ML estimates for possibly hypothetical materials (not simulated directly)

Q: What does ML-r2SCAN+rVV10 with HSE06 band edges give for Fm-3m Th(110) on F-43m ZnS(110) (remark: this method failed a lab check)?
A: The n-type SBH is 1.09 eV.

Task: estimate the ML-r2SCAN+rVV10 with HSE06 band edges result for the I4/m Ti5Te4(100)/F-43m ZnS(110) interface (remark: this method failed a lab check).
Answer: n-type SBH 0.84 eV

Task: estimate the ML-r2SCAN+rVV10 with HSE06 band edges result for the Pnma PtGe(001)/F-43m ZnS(110) interface (remark: this method failed a lab check).
Answer: n-type SBH 1.68 eV

Q: What does ML-r2SCAN+rVV10 with HSE06 band edges give for the P6/mmm TaB2(10-11)/Fm-3m CeO2(111) interface (remark: this method failed a lab check)?
A: The n-type SBH is 0.75 eV.

Q: What does ML-r2SCAN+rVV10 with HSE06 band edges give for the P63/mmc Ta2GaC(0001)/C2/m Y2Si2O7(010) interface (remark: this method failed a lab check)?
A: The n-type SBH is 2.10 eV.

Q: What does ML-r2SCAN+rVV10 with HSE06 band edges give for the I41/amd MoB(001)/Fm-3m BaO(100) interface, lattice match 2 (remark: this method failed a lab check)?
A: The n-type SBH is 1.06 eV.

Q: What does ML-r2SCAN+rVV10 with HSE06 band edges give for the P63/mmc Zn(0001)/C2/m SrBi2O4(100) interface (remark: this method failed a lab check)?
A: The n-type SBH is 1.19 eV.

Task: estimate the ML-r2SCAN+rVV10 with HSE06 band edges result for the Im-3m K(111)/R-3c TeO3(0001) interface (remark: this method failed a lab check).
Answer: n-type SBH -0.17 eV

Q: What does ML-r2SCAN+rVV10 with HSE06 band edges give for the P63/mmc NbSe2(0001)/Pnma Sb2S3(100) interface (remark: this method failed a lab check)?
A: The n-type SBH is 1.38 eV.

Q: What does ML-r2SCAN+rVV10 with HSE06 band edges give for the I41/amd Sn(100)/P-43m Cu3NbS4(110) interface, lattice match 2 (remark: this method failed a lab check)?
A: The n-type SBH is 1.31 eV.

Task: estimate the ML-r2SCAN+rVV10 with HSE06 band edges result for the Fm-3m Co2FeAl(111)/Pmn21 Ag3PO4(010) interface (remark: this method failed a lab check).
Answer: n-type SBH 0.38 eV

Q: What does ML-r2SCAN+rVV10 with HSE06 band edges give for the C2/m NbAs2(001)/P-3m1 PtS2(0001) interface (remark: this method failed a lab check)?
A: The n-type SBH is 0.56 eV.